At the ML-r2SCAN+rVV10 level, Rb₂U₂HfTe₆ (C2/m, #12) shows a bulk elastic modulus of 26.4 GPa.
At the ML-vdW-DF-cx level, Mg₈GeFe (P4mm, #99) shows an estimated energy gap of 0.00 eV.
According to ML-r2SCAN meta-GGA, TiSnO₂ (R-3m, #166) has a bulk elastic modulus of 135 GPa.
At the ML-HSE06 hybrid DFT level, C₁₀H₂₂N₂O (Pca2₁, #29) shows a formation energy from the elements of -0.21 eV per atom.
At the ML-r2SCAN+rVV10 level, melt-quenched amorphous 63.9ZrO₂–31.4SiO₂–4.7Al₂O₃ (mol%) (remark: a learned potential made the glass) shows a Young's modulus E of 111 GPa.
According to ML-r2SCAN meta-GGA, Ca3GaB6PO12 (R3m) has a bulk elastic modulus of 137 GPa.
According to ML-r2SCAN+rVV10, melt-quenched amorphous As₃₇Ge₁₅B₉Se₃₉ (remark: a learned potential made the glass) has a mass per unit volume of 4.37 g/cm³.
At the ML-r2SCAN meta-GGA level, tricalcium silicate (P6₃mc, #186) shows an ε(0) of 10.3.
According to ML-r2SCAN meta-GGA, the ErAu/3C-SiC(001) metal-semiconductor junction has an interface energy E_int of 1.64 J/m2.
According to an ML model of a learned potential, amorphous Si48Ta41La11 oxide has a density (d) of 4.74 g/cm³.
According to ML-r2SCAN+rVV10, BeZn₂Se₃ (Imm2, #44) has a Tr(κ_L)/3 of the isotopically pure material at 300 K (BTE, r2SCAN functional) of 18.7 W m⁻¹ K⁻¹.
According to ML-RPBE, the Y₃Cu₉Al₂ (001) surface (Immm, #71) has a carbon adsorption energy calculated with the RPBE functional of 2.26 eV.